Estimated by a model fitted to DFT

A substitutional Re impurity at the Hf site adjacent to a substitutional La impurity at the Si site (Re_Hf–La_Si) in hafnon (HfSiO₄) was studied in ML-predicted HSE06, where its pairing energy (> 0 is attractive) for (La_Si–Re_Hf)⁻ formed from La_Si⁻ + Re_Hf⁰ equals 0.59 eV.
Within ML-HSE06, a Li interstitial adjacent to a substitutional Re impurity at the Hf site (Liᵢ–Re_Hf) in baddeleyite-type HfO₂ is found to have a pairing energy (> 0 is attractive) for neutral defects of 1.15 eV.
A substitutional N impurity at the O site adjacent to a substitutional Mo impurity at the Ga site (N_O–Mo_Ga) in beta-Ga₂O₃ was studied in ML-HSE06, where its pairing energy (> 0 is attractive) for neutral defects equals 1.5 eV.
A substitutional Li impurity at the Al site adjacent to a substitutional Cl impurity at the As site (Li_Al–Cl_As) in zinc-blende AlAs was studied in surrogate HSE06, where its pairing energy (> 0 is attractive) for Fermi level at the valence band maximum equals 1.36 eV.
Within estimated HSE06, a F interstitial adjacent to antisite As on the Ga sublattice (Fᵢ–As_Ga) in cubic GaAs is found to have a pairing energy (> 0 is attractive) for neutral defects of 1.23 eV.
A substitutional Zr impurity at the Ga site adjacent to a substitutional Li impurity at the Ga site (Zr_Ga–Li_Ga) in zinc-blende GaSb was studied in surrogate HSE06, where its pairing energy (> 0 is attractive) for Fermi level in the middle of the gap equals 0.47 eV.
Within surrogate HSE06, a substitutional Zn impurity at the Si site adjacent to a substitutional Y impurity at the Si site (Zn_Si–Y_Si) in low quartz (SiO₂) is found to have a pairing energy (> 0 is attractive) for Fermi level at the valence band maximum of 1.61 eV.
Within surrogate HSE06, Sn on a lattice site adjacent to Be on a lattice site (Sn_Ge–Be_Ge) in diamond-cubic Ge is found to have a pairing energy (> 0 is attractive) for (Be_Ge–Sn_Ge)²⁻ formed from Be_Ge²⁻ + Sn_Ge⁰ of 0.01 eV.
A Na interstitial adjacent to a substitutional Sc impurity at the Zr site (Naᵢ–Sc_Zr) in m-ZrO₂ was studied in ML-estimated HSE06, where its pairing energy (> 0 is attractive) for Fermi level in the middle of the gap equals 0.48 eV.
A substitutional Mo impurity at the W site adjacent to a substitutional C impurity at the W site (Mo_W–C_W) in 2H-WS₂ was studied in estimated HSE06, where its pairing energy (> 0 is attractive) for (C_W–Mo_W)⁻ formed from C_W⁻ + Mo_W⁰ equals 0 eV.
Within ML-estimated HSE06, Fe on Al's site next to Hf on Al's site in alpha-Al2O3 (R-3c) is found to have a pairing energy (> 0 is attractive) for (Fe_Al–Hf_Al)⁺ formed from Fe_Al⁰ + Hf_Al⁺ of 0.19 eV.
Within ML-estimated HSE06, a substitutional Nb impurity at the Zn site adjacent to a substitutional Cu impurity at the Zn site (Nb_Zn–Cu_Zn) in wurtzite ZnO is found to have a pairing energy (> 0 is attractive) for (Cu_Zn–Nb_Zn)⁺ formed from Cu_Zn⁰ + Nb_Zn⁺ of 0.52 eV.